Crystal & Symmetry & Theory & Im ε$_{inter}$ at ħω = 2 eV \\
\hline
Ba-Ca-Ru-Rh compound Ba$_{7}$Ca$_{9}$Ru$_{14}$Rh$_{21}$ & Amm2 & ML-r2SCAN & 20.2 \\
Ca-Ir-Al-Zn compound CaIr$_{2}$AlZn & P4/nmm & ML-r2SCAN & 23.9 \\
SrGeSb$_{2}$ & P4/nmm & ML-r2SCAN+rVV10 & 13.8 \\
Hf-Ti-Ni-Sn compound HfTiNi$_{2}$Sn$_{4}$ & P4mm & ML-r2SCAN & 22.9 \\
ErGa6Ir6 & P6/mmm & ML-r2SCAN & 16.5 \\
Ti2Rh2Au & P4/mbm & ML-r2SCAN & 23.8 \\
Ta4NbC5 & P-3m1 & ML-r2SCAN & 9.7 \\
In-Ag-Ga compound In$_{2}$Ag$_{12}$Ga$_{5}$ & P6$_{3}$mc & ML-r2SCAN & 16.9 \\
Co-Y-Zn compound CoYZn$_{10}$ & Pmmm & ML-r2SCAN & 25.0 \\
Ni$_{9}$Au$_{2}$O$_{13}$ (nickel gold oxide) & P2/m & ML-r2SCAN & 4.53 \\
Sr$_{2}$Ni$_{4}$GaSb (strontium nickel gallium antimonide) & P$\bar{3}$m1 & ML-r2SCAN & 10.1 \\
V-Ru-Ir compound V$_{2}$RuIr$_{5}$ & Amm2 & ML-r2SCAN & 50.7 \\